# Values estimated by a neural network for real and hypothetical materials (not first-principles results)

ML-r²SCAN with HSE06 band edges run on cubic Rb2ThTeO6 [Fm-3m], antisite Te on the Rb sublattice (TeRb) (remark: further charges may be stable) finished: trap level E_t − E_v (+1/0) = 3.26 eV
ML-HSE06+SOC run on Si0.6875Ge0.3125/Zn0.4375Mg0.5625S0.9375Te0.0625 heterojunction, coherently strained to (110)-oriented Ge (remark: this method failed a lab check) finished: valence band offset of Si0.6875Ge0.3125 with respect to Zn0.4375Mg0.5625S0.9375Te0.0625 = 1.72 eV
ML-r²SCAN+rVV10 run on C10H7BrClNO [P-1] finished: compression modulus = 12.9 GPa
ML-r²SCAN+rVV10 run on amorphous Sc23.4Si5.5P4.4Hf3.3O63.5 (remark: a learned potential made the glass) finished: density = 3.97 g/cm³
ML-r²SCAN+rVV10 with HSE06 band edges run on ScRh3(110) on top of MgF2(100) (remark: this method failed a lab check) finished: electron barrier height = 2.58 eV
an ML model of the study of a defect (r²SCAN, against HSE06's band edges) run on LaTa3O6 [P6322], N on O's site (remark: further charges may be stable) finished: defect formation energy at mid-gap under the most favorable growth conditions = 0.03 eV
ML-r²SCAN run on NdBi3O4Cl4 [Pmm2] finished: isotropic average of the lattice thermal conductivity tensor at 300 K without isotopic disorder (phonon Boltzmann equation, r2SCAN meta-GGA) = 2.93 W/m-K
ML-r²SCAN run on Ti5Nb35Cr8 [P-3m1] finished: formation energy per atom = 0.08 eV/atom
ML-r²SCAN with HSE06 band edges run on monoclinic YHo3Se6 [P21/m], Se vacancy (VSe) (remark: further charges may be stable; 4f levels left out) finished: trap level E_t − E_v (+1/0) = 1.38 eV
ML-r²SCAN run on tetragonal Al9In4As3P10 [I-42d] finished: electronic part of the relative permittivity at the r²SCAN level = 8.3
ML-HSE run on VNiSn [P-4m2] finished: estimated VBM–CBM gap = 0.00 eV
ML-r²SCAN run on orthorhombic ordered Ba0.75Sr0.25Cu3Br4F4 [Pmn21] finished: average electron effective mass = 12.0 m₀
ML-r²SCAN+U run on rhombohedral Li2Ca8O9 [R-3m] finished: formation energy per atom = -3.05 eV/atom
ML-HSE run on monoclinic MnAl(AsO4)2 [C2/c] finished: estimated VBM–CBM gap = 3.43 eV
ML-r²SCAN run on orthorhombic Al2CO4F2 [Pnma], neutral O vacancy (VO), O-rich chemical potentials finished: E_f = 5.18 eV
ML-r²SCAN run on tetragonal SrCaYBiO6(110) [P-4n2] finished: surface energy per unit area = 1.17 J/m²
ML-r²SCAN run on monoclinic Pd16B3(100) [C2/c] finished: surface energy per unit area = 1.65 J/m²
ML-r²SCAN run on URuP [Pnma] finished: direction-averaged coefficient of linear thermal expansion (CLTE) at 300 K = 8.7 10⁻⁶/K
ML-r²SCAN run on crystalline HfNbN2 in contact with a-SiO2 (remark: a learned potential made the glass; this method failed a lab check) finished: EWF = 4.70 eV
ML-r²SCAN run on hexagonal LaYAgAu6 [P-62m] finished: formation energy per atom = -0.64 eV/atom
ML-r²SCAN+rVV10 run on monoclinic Al5In4AsP8 [C2/c] finished: isotropic average of the lattice thermal conductivity tensor at 300 K without isotopic disorder (phonon Boltzmann equation, r2SCAN meta-GGA) = 22.4 W/m-K
ML-r²SCAN run on tetragonal LaAl4Bi3O12 [P4/nmm] finished: electronic part of the relative permittivity at the r²SCAN level = 5.29
ML-r²SCAN run on cubic Hf7N(111) [I-43d] finished: vacuum work function = 4.09 eV
ML-r²SCAN and r²SCAN+rVV10 run on orthorhombic AsHS2 [Pna21] finished: ε_inf = 5.01